Machine-learning estimates, not calculations

1. tetragonal GeO2, nearest-neighbour pair of the C-on-O substitution and substitutional Mn on the Ge site: ML-HSE06 (remark: shallow levels aren't counted) transition level above valence band (0/-1) 2.46 eV
2. 4H-SiC, nearest-neighbour pair of the Ca_Si substitutional defect and an extra H atom between lattice sites: ML-HSE06 (remark: shallow levels aren't counted) charge transition level (0/-1) below the conduction band minimum 2.22 eV
3. zinc-blende SiGe, Ag occupying one Si site directly beside Sn occupying one Ge site, an ordered alloy: surrogate HSE06 (remark: shallow levels aren't counted) transition level below conduction band (+1/0) 1.09 eV
4. wurtzite GaN (P63mc), Mg substituting for Ga paired with Ti in place of one Ga atom: ML-HSE06 pair binding energy (Mg_Ga(-1) + Ti_Ga(+1) → Mg_Ga–Ti_Ga(0)) 0.6 eV
5. CaF2 (Fm-3m), C_Ca-C_Ca complex: ML-HSE06 (remark: shallow levels aren't counted) +5/+4 ionization level above the VBM 0.11 eV
6. α-Al2O3, Ca on Al's site next to Hf on Al's site: surrogate HSE06 binding energy for all-neutral constituents 6.5 eV
7. bixbyite In2O3, vacancy-assisted Cu on In sites (with V_In) [-4]: surrogate r2SCAN energy barrier for diffusion (excluding formation) 1.91 eV
8. monoclinic ZrO2, Mn occupying one Zr site adjacent to Ta occupying one Zr site: estimated HSE06 binding energy, neutral complex from neutral partners 2.87 eV
9. WS2 (P63/mmc), migration of interstitial Ga, bulk 2H, charge +1: estimated HSE06 diffusion barrier 1.31 eV
10. HfO2 (Pca21), migration of interstitial Ag, polar orthorhombic, charge -1: ML-predicted HSE06 migration barrier 1.2 eV
11. diamond cubic Si (Fd-3m), one P atom in place of a host Si atom in the first coordination shell of interstitial Li: surrogate HSE06 charge-neutral pair binding energy -0.01 eV
12. Hf0.5Zr0.5O2 in hafnia's polar orthorhombic form, with Hf and Zr in alternate (001) planes, substitutional Fe on the Hf sublattice paired with a H interstitial: estimated HSE06 binding energy (positive if they attract) (between neutral defects) 4.64 eV
13. AlN (P63mc), vacancy-mediated Cl diffusion, wurtzite, on N's site, paired with a vacancy of N, charge +1: ML-predicted r2SCAN migration barrier 5.08 eV
14. zircon, ZrSiO4, Ca_Zr-N_O complex: ML-estimated HSE06 binding energy of the pair in charge state +3 3.53 eV
15. zinc-blende ZnSe (F-43m), Mg occupying one Zn site in the first coordination shell of the Ta_Zn substitutional defect: estimated HSE06 (remark: shallow levels aren't counted) E_C − ε(+1/0) 0.17 eV
16. α-quartz SiO2, nearest-neighbour configuration of a single N interstitial and a single B atom replacing Si: ML-predicted HSE06 equilibrium binding energy at the valence band's top 2.4 eV
17. cubic Sc2O3 (Ia-3), P_Sc-Y_Sc complex: surrogate HSE06 equilibrium binding energy at mid-gap 0.37 eV
18. hafnon, HfSiO4, Zr_Si substitution beside As substituting for Hf: ML-predicted HSE06 energy lowering upon pairing, As_Hf(-1) + Zr_Si(0) → As_Hf–Zr_Si(-1) 0.75 eV
19. rutile SnO2, C_O-Mg_Sn pair: ML-predicted HSE06 (remark: shallow levels aren't counted) ε(+4/+2) − E_V 1.58 eV
20. bixbyite Y2O3, substitutional Ge on the Y site paired with C substituting for O at nearest-neighbour distance: estimated HSE06 (remark: shallow levels aren't counted) +1/0 level, VBM-referenced 3.52 eV
21. wurtzite BeO (P63mc), Li_Be-Ni_Be pair: ML-estimated HSE06 (remark: shallow levels aren't counted) transition level below conduction band (+1/0) 8.73 eV
22. zinc-blende AlAs, Li occupying one Al site adjacent to Si on the Al sublattice: ML-predicted HSE06 complex binding energy for total charge +1 0.21 eV
23. diamond (C), substitutional B on the C sublattice next to a C vacancy: ML-predicted HSE06 binding energy for all-neutral constituents 3.88 eV
24. h-BN, complex of an extra, interstitial Co atom and a Cu interstitial: ML-estimated HSE06 (remark: shallow levels aren't counted) transition level above valence band (0/-1) 5.52 eV
25. β-Si3N4, nearest-neighbour configuration of a single C atom replacing Si and Sc on the Si sublattice: surrogate HSE06 equilibrium binding energy at the valence band's top 1.26 eV
26. litharge-type SnO, nearest-neighbour pair of Ti on the Sn sublattice and one Te atom in place of a host O atom: estimated HSE06 binding energy (positive if they attract) (Te_O(0) + Ti_Sn(0) + h⁺ → Te_O–Ti_Sn(+1)) 0.31 eV
27. tetragonal SrTiO3 (I4/mcm), complex formed by an interstitial Ni atom and an interstitial vanadium atom: ML-predicted HSE06 (remark: shallow levels aren't counted) transition level below conduction band (+1/0) 0.35 eV
28. zinc-blende GaAs (F-43m), Na atom occupying a Ga site paired with interstitial Li: estimated HSE06 stabilization energy of the pair in Na_Ga(-2) + Li_i(+1) → Na_Ga–Li_i(-1) 0.83 eV
29. sphalerite (ZnS), 1NN complex of an extra S atom between lattice sites with interstitial Co: ML-estimated HSE06 stabilization energy of the pair in Co_i(-1) + S_i(0) → Co_i–S_i(-1) 1.37 eV